1. trigonal H$_{12}$K$_{2}$N$_{6}$Pb in P$\bar{3}$: ML-r²SCAN+rVV10 shifted to the HSE06 gap estimated offset of the absorption onset above the band gap 0.226 eV